CdTc$_2$Ti$_3$ in P4/mmm, #123, (101) slab; ML-DFT-r2SCAN; work function φ 3.85 eV
USc$_4$As$_5$ in P6$_3$/mmc, #194, (11$\bar{2}$2) slab; ML-DFT-r2SCAN; work function φ 3.75 eV